However they are worded, all statements below give machine-learned estimates of the named method's results, not calculations or measurements. Some random noise has been added.

The predicted pairing energy (neutral pair from neutral constituents, energy cost of separating the pair) for the Re-Fe pair (Re_Si–Fe_Ge) in zinc-blende SiGe (chemically ordered alloy), using ML-predicted HSE, is 1.34 eV.
Going by ML-predicted HSE, the Eb (energy cost of separating the pair) for neutral defects for a defect pair of N on a lattice site and the Ta interstitial in elemental silicon should be about 2.1 eV.
Next is the complex formed when a single W interstitial joins the Bi3V cluster in silicon, where ML-predicted HSE puts the sequential binding energy (energy with which the preformed neutral cluster holds one further neutral interstitial) at 1.5 eV.
Applied to Re on Ge's site next to interstitial S in diamond-cubic Ge (Fd-3m), ML-predicted HSE gives the association energy (positive if bound) for neutral pair from neutral constituents as 1.3 eV.
[ML-predicted HSE] The total complex binding energy (summed formation energies of the neutral constituents minus that of the neutral cluster) for the dopant-decorated vacancy BeS3V in diamond cubic Si is 9.9 eV.
In the case of substitutional arsenic complexed with substitutional zinc (As_{Si}–Zn_{Si}) in Si, the binding energy of the complex for neutral defects (positive means attraction) from ML-predicted HSE is 2.2 eV.
With ML-predicted HSE, the binding energy for neutral defects (positive = bound) for the In–Zr complex (In(Si)–Zrᵢ) in zinc-blende SiGe (F4̄3m, No. 216, modeled as an ordered alloy) is 1.6 eV.
Within the ML-predicted HSE approximation, the binding energy of the added interstitial for the defect in diamond-cubic Ge (Fd-3m) made by adding an interstitial N atom to the vacancy-centred As2V cluster (remark: all defects neutral) takes the value 2.4 eV.
As for the F_Si-Ni_i associate in elemental silicon, the binding energy (positive if they attract) (between neutral defects) with ML-predicted HSE comes out at about 2.37 eV.
